Yb3TiO (Pnma) by ML-r2SCAN → density of states at the Fermi level with spin-orbit coupling 1.56 per eV per atom